Surrogate-model predictions

Q: What does surrogate r²SCAN+rVV10 give for Fd-3m ZrMo2(111) on Pm-3m TiIr3(111)?
A: The work of separation (WoS) is 5.87 J m⁻².

Task: estimate the surrogate r²SCAN+rVV10 result for Pm-3m NbIr3(110) on Fm-3m LaTe(100).
Answer: work of separation (WoS) 2.86 J m⁻²

Q: What does surrogate r²SCAN+rVV10 give for F-43m ZrCoBi(100) on Fm-3m CaSe(100)?
A: The work of separation (WoS) is 1.53 J m⁻².

Task: estimate the surrogate r²SCAN+rVV10 result for Fm3̄m NbN(100) on top of R3̄m SnSb₂Te₄(0001) (remark: this method failed a lab check: work of separation).
Answer: work of separation (WoS) 0.81 J m⁻²